ML estimates for known or invented materials

Within ML-r2SCAN+U shifted to the HSE06 gap, CoMnBeO6 [#163] is found to have a Abbe number of 5.71.

Al2(SN2)3 [R-3c] was studied in ML-r2SCAN shifted to the HSE06 gap, where its Abbe number equals 22.0.

Within ML-r2SCAN+rVV10 shifted to the HSE06 gap, C8H6Br3NO [Pca21] is found to have a Abbe number of 22.8.

Within ML-r2SCAN+rVV10 shifted to the HSE06 gap, C13H15ClF4N2 [#1] is found to have a Abbe number of 33.0.

Within ML-r2SCAN+rVV10 shifted to the HSE06 gap, TlCu2BrCl2 [P21/m] is found to have a Abbe number of 19.8.

Rb4FeCrO8 [#31] was studied in ML-r2SCAN+U shifted to the HSE06 gap, where its Abbe number equals 16.1.

C30H30N2O16Tm2 [#2] was studied in ML-r2SCAN+rVV10 shifted to the HSE06 gap, where its Abbe number equals 27.0.

Within ML-r2SCAN+U+rVV10 shifted to the HSE06 gap, Li2PbMnF6 [#146] is found to have a Abbe number of 44.9.